Rough figures, taken from calculations and perturbed at random

compound; symmetry; case; method; result
4H-SiC; P63mc; Mg on Si's site next to interstitial H; approximate HSE06 hybrid DFT; Eb for (Mg(Si)–Hᵢ)⁰ from Mg(Si)⁻ + Hᵢ⁺ (positive if bound) 1.63 eV
θ-Al2O3; C2/m; Mg on Al's site next to a vacancy of O; approximate HSE06 hybrid DFT; Eb for neutral defects (positive if bound) 3.43 eV
monoclinic HfO₂; P2₁/c; Sc-on-Hf substitution neighboring a Zr-on-Hf substitution; approximate HSE06 hybrid DFT; Eb for (Sc(Hf)–Zr(Hf))⁰ from Sc(Hf)⁰ + Zr(Hf)⁰ (positive if bound) -0.37 eV
GaP; -; Mg-on-Ga substitution neighboring a Te-on-P substitution; approximate HSE06 hybrid DFT; Eb for neutral defects (positive if bound) 2.49 eV